# ML estimates for real and hypothetical materials (not simulated directly)

ML-r2SCAN+rVV10 gives ScGa5Si4O [R3m] a bulk modulus of 88 GPa.

ML-DFT (r2SCAN) predicts that Y3Ni3Si [C2/m] has a bulk modulus of 93 GPa.

an ML model of a dielectric-dependent hybrid with spin–orbit coupling predicts that the PbTiO3/PbHf0.25Ge0.75O3 interface, coherently strained to (001)-oriented SrTiO3 (remark: this method failed a lab check) has an electron barrier from the first layer into the second of 0.35 eV.

ML-DFT (r2SCAN) gives crystalline RuTi on amorphous ZrO2 (remark: a learned potential made the glass; this method failed a lab check) an effective work function of 3.83 eV.